ML-r2SCAN+rVV10 with HSE06 band edges gives K(110) on HfO2(001) (tetragonal zirconia structure) an n-type Schottky barrier height of 0.8 eV. ML-r2SCAN+rVV10 with HSE06 band edges predicts that Au (111) on a β-NaFeO2-type LiGaO$_2$ (100) substrate has an n-type Schottky barrier height of 2.4 eV. ML-r2SCAN+rVV10 with HSE06 band edges predicts that Au(111) on La2O3(0001) (A-type sesquioxide structure) has an n-type Schottky barrier height of 3.2 eV. ML-r2SCAN+rVV10 with HSE06 band edges gives Pt (001) on a TiO$_2$ (110) (rutile type) substrate an n-type Schottky barrier height of 0.7 eV. ML-r2SCAN+rVV10 with HSE06 band edges predicts that Al (111) on a thortveitite-type Sc$_2$Si$_2$O$_7$ (111) substrate has an n-type Schottky barrier height of 1.6 eV. ML-r2SCAN+rVV10 with HSE06 band edges gives Tl (0001) on a fluorite-type SrF$_2$ (110) substrate an n-type Schottky barrier height of 3.5 eV. ML-r2SCAN+rVV10 with HSE06 band edges gives Sb(0001) on MgCO3(10−14) (calcite structure) an n-type Schottky barrier height of 3.0 eV. ML-r2SCAN+rVV10 with HSE06 band edges predicts that Pd (111) on a SiC (11$\bar{2}$0) (4H type) substrate has an n-type Schottky barrier height of 1.8 eV. ML-r2SCAN+rVV10 with HSE06 band edges gives Na (110) on a lithium niobate-type LiNbO$_3$ (11$\bar{2}$0) substrate an n-type Schottky barrier height of 0.3 eV. ML-r2SCAN+rVV10 with HSE06 band edges gives Pt$_3$Sn (111) on a Ga$_2$O$_3$ (11$\bar{2}$0) (corundum type) substrate an n-type Schottky barrier height of 1.0 eV. ML-r2SCAN+rVV10 with HSE06 band edges gives Bi (0001) on a monazite-type LaPO$_4$ (010) substrate an n-type Schottky barrier height of 3.7 eV. ML-r2SCAN+rVV10 with HSE06 band edges predicts that Ce (001) on a SiC (110) (zinc blende type) substrate has an n-type Schottky barrier height of 0.7 eV. ML-r2SCAN+rVV10 with HSE06 band edges gives Rh (001) on a Li-terminated γ-LiAlO2-type LiAlO$_2$ (101) substrate an n-type Schottky barrier height of 2.8 eV. ML-r2SCAN+rVV10 with HSE06 band edges predicts that Rh (111) on a ZrO$_2$ ($\bar{1}$11) (baddeleyite type) substrate has an n-type Schottky barrier height of 2.0 eV. ML-r2SCAN+rVV10 with HSE06 band edges gives W (110) on an orthorhombic perovskite-type YAlO$_3$ (001) substrate an n-type Schottky barrier height of 3.1 eV. ML-r2SCAN+rVV10 with HSE06 band edges predicts that AgMg (110) on a rock salt-type SrO (110) substrate has an n-type Schottky barrier height of 1.3 eV.